A fitted model's guesses for real and hypothetical materials (not simulated directly)

HoMo3B7 (P42) was studied in ML-r2SCAN, where its root-mean-square Fermi velocity equals 3.4 ×10⁵ m/s.

LiMnSnCl5 (P1) was studied in ML-r2SCAN+rVV10, where its ρ_calc equals 3.0 g/cc.

Within ML-r2SCAN, Li2Mg3UBe3GeO12 (P4_2/m) is found to have a m_h* along c of 5 mₑ.

Within ML-r2SCAN+rVV10, Fm-3m Na2O(111) on R3m BaTiO3(11-20) is found to have a shortest interfacial contact distance of 2.3 Å.

Within ML-r2SCAN, In3YN4 (Cm) (at T = 300 K) is found to have a median velocity of the phonons responsible for heat conduction of 2.7 km s⁻¹.

BaCa3Si2 (Pmc2_1) (at T = 300 K) was studied in ML-r2SCAN, where its median phonon MFP for thermal transport equals 23 nm.

Within ML-r2SCAN, Mg6ScSi3Ni4 (Pmm2) is found to have an absorption cross section per unit volume of a small sphere in water from 400 to 700 nm of 17 μm²/μm³.

Mn3Cr2 (R-3m) was studied in ML-r2SCAN, where its imaginary relative permittivity (2nk) at 633 nm equals 14.

Within ML-r2SCAN, Mg3CdGe2SbAs7 (P-1) is found to have a vibrational free energy at 298 K of -24 meV per atom.

Gd3GeP4 (Pm-3m) was studied in ML-r2SCAN, where its mean atomic volume equals 22 Å³ per atom.

Zn5Cr20Cu5Te16Se24 (Pm) was studied in ML-r2SCAN, where its highest phonon frequency ω_max equals 289 cm⁻¹.

Within ML-r2SCAN shifted to the HSE06 gap+SOC, Fr2SeBr6 (Fm-3m) is found to have an index of refraction n for 589 nm light of 2.7.

Within ML-r2SCAN, Y6MgSi2Se14 (P3) is found to have an atomisation energy per atom of 4.8 eV atom⁻¹.

CuFe(BO3)2 (R-3) was studied in ML-HSE06, where its predicted direct band gap equals 2.0 eV.

Mg3AlNiGePd (F-43m) was studied in ML-r2SCAN, where its R at the reflectance dip equals 48 %.

GdScMn4Nb4Te8 (Imm2) was studied in ML-r2SCAN+rVV10, where its ΔH_f (incl. SOC) equals -0.7 eV atom⁻¹.

C8H14S4 (P-1) was studied in ML-r2SCAN+rVV10, where its predicted a_V (lowest direct gap) equals 0.7 eV.

Within ML-r2SCAN+U, the (100) surface of P2SiO4 (Pnma) is found to have a mean tensile surface stress (τ_11 + τ_22)/2 of 0.0 N/m.

Within ML-r2SCAN, Ti2Cu2Ga (P4_2/mnm) is found to have an imaginary part of the interband dielectric function at 2 eV of 25.

Ba3Te2Se (Immm) was studied in ML-r2SCAN+rVV10 shifted to the HSE06 gap, where its birefringence at a wavelength of 589 nm equals 0.005.

K5Li2Te2 (P4/nmm) was studied in ML-r2SCAN, where its reflection dip wavelength λ_dip equals 574 nm.

Within ML-r2SCAN, ZrMn5GaCu6 (Imm2) is found to have a reflection dip wavelength λ_dip of 480 nm.

BiZnS2Br (C2/m) (at T = 300 K) was studied in ML-r2SCAN, where its anharmonic phonon linewidth as a percentage of phonon frequency (weighted by heat capacity) equals 6.3.

AcMnO4 (I4_122) was studied in ML-r2SCAN+U, where its bulk/shear modulus ratio equals 3.3.

Fr2KPu3O12 (R-3m) was studied in ML-r2SCAN shifted to the HSE06 gap, where its direct absorption onset at α = 10 μm⁻¹ equals 3.0 eV.

La7Mg16Sc28Zn4Ga8Pt (R-3m) was studied in ML-r2SCAN, where its reflectance (λ = 550 nm) equals 56 %.

Within ML-r2SCAN, TbCrS3 (Immm) is found to have a Young modulus of 131 GPa.

K4AsS2 (Cmcm) was studied in ML-r2SCAN+rVV10, where its characteristic Debye temperature Θ equals 231 K.

Within ML-r2SCAN+U+rVV10, InCrF4 (C2/m) (at T = 300 K) is found to have a percent 4-phonon contribution to τ⁻¹ of heat-carrying phonons of 22.

Within ML-r2SCAN+rVV10 and r2SCAN, C6H12Li2O12Cl2 (P-1) is found to have a highest polar longitudinal optical phonon frequency of 3637 cm⁻¹.

Within ML-r2SCAN, Sr4(CN2)N2 (Pnma) is found to have a vibrational free energy at 100 K of 60 meV per atom.

Within ML-r2SCAN, Ca2Pd5Al2 (P4/mmm) is found to have an absorption cross section per unit volume of a small sphere in water from 700 to 1350 nm of 5.5 μm²/μm³.